Estimated by a model fitted to DFT

Fm$\bar{3}$m ErAs(100)/Pnnm OsP$_{2}$(101) interface / ML-estimated r²SCAN+rVV10 (remark: this method failed a lab check: work of separation) / work of separation per unit area: 2.03 J m-2